formula	symmetry	theory	static dielectric constant
TaOF3	P622	ML-DFT (r2SCAN)	13.4